Estimates, from a fitted model

For each compound: ML-estimated thermal conductivity [W/(m K)]; ML-estimated polycrystalline bulk modulus [GPa]
Zr$_{0.8}$Ti$_{0.2}$Se$_{2}$ (P$\bar{3}$m1): 3.3, 37.5
Cu$_{3}$NbS$_{3.87}$Se$_{0.13}$ (P$\bar{4}$3m): 3.7, 44.1
NaSb$_{0.85}$P$_{0.15}$Te$_{2}$ (Fm$\bar{3}$m): 0.55, 22.7
Zr0.9Sc0.1O1.9091: 3.4, 185
TaCu3Se0.71S3.29: 2.7, 46.2
Sr$_{0.79}$Ca$_{0.21}$ZrO$_{3}$: 3.0, 154
Mg$_{8}$Ta$_{11}$: 23, 115
SnCe: 5.2, 58
Cu$_{3}$NbS$_{2.11}$Se$_{1.89}$: 2.9, 42.3
HgGa$_{2}$GeS$_{6}$ (R3): 1.0, 41.3
La$_{3}$AsP$_{2}$: 2.8, 79
CuCr$_{1.37}$Si$_{0.63}$S$_{4}$: 1.2, 80
Sr4GaSn2As5: 0.9, 44.2
LiY$_{0.96}$Er$_{0.04}$F$_{4}$ (I4$_{1}$/a): 5.3, 81
CsMn$_{2}$F$_{5}$: 1.5, 53
NaAlS$_{2}$: 3.2, 34.1
boron selenide (B$_{2}$Se$_{3}$): 9, 18.3
Rb$_{2}$Yb$_{8}$Se$_{13}$: 1.1, 49.0
Li1.94Cs0.06YLuF8: 3.8, 83
Cd$_{0.25}$Hg$_{0.75}$Te: 1.1, 41.6
Hg$_{3}$BiSe$_{4}$Cl: 0.29, 31.5
Ca$_{3}$Nb$_{2}$CuS$_{9}$: 1.2, 60
In$_{2}$GaAgTeSe$_{6}$: 0.59, 30.7
TiNbSb (F-43m): 9, 125